Estimated by a model fitted to DFT

| compound | space group | system | functional | remark | result |
|---|---|---|---|---|---|
| bixbyite In2O3 | - | C_In-F_i complex | ML-HSE06 | shallow levels aren't counted | location of ε(+1/0) above the valence band edge 1.14 eV |
| 3C-SiC | - | complex of Ca substituting for Si and a Ge_Si substitution | ML-estimated HSE06 | shallow levels aren't counted | -1/-2 ionization level above the VBM 1.22 eV |
| alpha-quartz SiO2 | - | Ca on Si's site next to P on O's site | ML-estimated HSE06 | shallow levels aren't counted | ε(-2/-3) above the valence band maximum 6.22 eV |
| monoclinic ZrO2 | P21/c | substitutional Nb on the Zr site immediately neighbouring a single Cl atom replacing O | ML-predicted HSE06 | shallow levels aren't counted | +2/+1 level, VBM-referenced 3.41 eV |
| wurtzite AlN | - | Sc_Al-Cl_i pair | estimated HSE06 | shallow levels aren't counted | 0/-1 charge-state transition energy above the VBM 3.17 eV |
| germanium | - | As on Ge's site next to interstitial C | surrogate HSE06 | shallow levels aren't counted | ε(+1/0) referenced to the valence band edge 0.38 eV |
| wurtzite ZnO | - | Sn on Zn's site next to interstitial Zn | ML-predicted HSE06 | shallow levels aren't counted | transition level above valence band (+4/+2) 1.45 eV |
| rock-salt MgO | - | Zr substituting for Mg in the first coordination shell of Ba on the Mg sublattice | surrogate HSE06 | shallow levels aren't counted | energy of the 0/-1 transition above the valence band top 6.47 eV |
| hexagonal La2O3 | - | single N atom replacing O paired with one Mo atom in place of a host La atom at nearest-neighbour distance | ML-HSE06 | shallow levels aren't counted | position of the +2/+1 level above the VBM 2.51 eV |
| ZrSiO4 | I41/amd | Ge on Si's site next to interstitial N | estimated HSE06 | shallow levels aren't counted | ε(-2/-3) above the valence band maximum 6.35 eV |
| α-Al2O3 | R-3c | one Ni atom in place of a host Al atom and O at a site normally held by Al side by side | estimated HSE06 | shallow levels aren't counted | transition level for -6/-7 relative to the VBM 8.08 eV |
| quartz-type GeO2 | - | nearest-neighbour configuration of a single Li atom replacing Ge and the Ta_Ge substitutional defect | surrogate HSE06 | shallow levels aren't counted | ε(+1/0) referenced to the valence band edge 1.07 eV |
| zinc-blende ZnSe | - | 1NN complex of Li at a site normally held by Zn with substitutional Hf on the Zn site | ML-predicted HSE06 | shallow levels aren't counted | position of the +1/0 level above the VBM 2.32 eV |
| cubic diamond (C) | - | nearest-neighbor pair of interstitial Li and Be on the C site | ML-HSE06 | shallow levels aren't counted | transition level above valence band (0/-1) 1.23 eV |
| 2H-MoS2 | P63/mmc | interstitial Be next to interstitial O | ML-HSE06 | shallow levels aren't counted | position of the +2/+1 level above the VBM 0.87 eV |
| wurtzite GaN | P63mc | F on the N site next to a Cu_i interstitial | estimated HSE06 | shallow levels aren't counted | transition level above valence band (+1/-1) 3.17 eV |
| silicon | - | nearest-neighbor pair of a Si atom at an interstitial site and a Cr interstitial | estimated HSE06 | shallow levels aren't counted | thermodynamic charge transition level (+1/0) from the valence band 0.42 eV |
| cubic InP | F-43m | first-neighbour pair formed by Ti substituting for In and La substituting for In | surrogate HSE06 | shallow levels aren't counted | ε(+1/0) referenced to the valence band edge 1.06 eV |
| monoclinic HfO2 | P21/c | Te_O substitutional defect adjacent to an extra Li atom between lattice sites | surrogate HSE06 | shallow levels aren't counted | +7/+5 level, VBM-referenced 0.68 eV |
| InGaZnO4 | P2/m | nearest-neighbour pair of Sc occupying one In site and Na on the Zn sublattice, an ordered alloy | ML-estimated HSE06 | shallow levels aren't counted | ε(0/-1) above the valence band maximum 0.47 eV |
| hexagonal BN | - | extra, interstitial H atom beside substitutional Ti on the B sublattice | ML-HSE06 | shallow levels aren't counted | ε(+2/+1) above the valence band maximum 1.42 eV |
| β-Si3N4 | P63/m | Ag_Si-Be_i complex | ML-estimated HSE06 | shallow levels aren't counted | E(-1/-2) − E_VBM 4.81 eV |
| HfZrO4 | Pc | nearest-neighbor pair of a Be atom at an interstitial site and a F atom occupying an O site, an ordered alloy | ML-predicted HSE06 | shallow levels aren't counted | thermodynamic +1/-1 level above the valence band 4.92 eV |
| anatase (TiO2) | - | La occupying one Ti site adjacent to one Na atom in place of a host Ti atom | surrogate HSE06 | shallow levels aren't counted | transition level above valence band (-1/-2) 1.29 eV |